Neural-network predictions for real and hypothetical materials (not calculations)

When CsSiB3O7 in Pna21 is calculated with ML-r2SCAN, the maximum effective transverse piezoelectric stress constant of a clamped thin film is 0.198 C/m2.